Formula  Space group  Method  r2SCAN band gap with spin-orbit coupling [eV]
hexagonal WCdCa4Sr6Ra2O16  P6_3/mmc  ML-r2SCAN + SOC  2.99
tetragonal Ta3Ba2FrO10  P4/mmm  ML-r2SCAN + SOC  2.42
Zn2SiO4  I-42m  ML-r2SCAN + SOC  3.39
monoclinic CdMg2Se3  C2/c  ML-r2SCAN + SOC  1.66